EuO$_{12}$P$_4$Rb is known to have a room-temperature ML-estimated formation enthalpy per atom of -2.7 eV/atom.